Predictions of a model fitted to DFT for possibly hypothetical materials:

Calculations on La2NiCu3 [Fmmm] with ML-r2SCAN yield a resistivity ρ at 300 K of 37.7 μΩ cm.
With ML-r2SCAN, we obtain for rhombohedral Hf<sub>7</sub>Mn<sub>5</sub>B<sub>6</sub> [R32] a resistivity ρ at 300 K of 104 μΩ cm.
Calculations on Tb35Re2CN7 [Cm] with ML-r2SCAN yield a resistivity ρ at 300 K of 224 μΩ cm.
With ML-r2SCAN, we obtain for orthorhombic Ca<sub>2</sub>ZnRh<sub>9</sub> [Pmmn] a resistivity ρ at 300 K of 51 μΩ cm.